These calculated values have been blurred a little, so none is exact

With approximate HSE06, we obtain for a complex of Ba in place of one Hf atom and a vacant O site in monoclinic HfO2 (P21/c) (remark: the host may rearrange around Ba_Hf–v_O(+2); a lower state of Ba_Hf–v_O(+2) may be missing; the host may rearrange around Ba_Hf(0)) a fixed-charge binding energy (q = +2) of 1.95 eV.